Neural-network predictions for known or invented materials.

| Formula | Space group | System | Functional | Remark | Formation energy ΔEf with the Fermi level at the center of the bandgap [eV] |
|---|---|---|---|---|---|
| rhombohedral AlCdPS | R3m, #160 | Al_Cd defect, growth conditions giving the lowest defect formation energy | ML-r2SCAN with HSE06 band edges | further charges may be stable | -0.2 |
| Y2O3 | P-3m1 | Zr on Y's site, in the growth that favours it most | ML-r2SCAN with HSE06 band edges | further charges may be stable | -0.7 |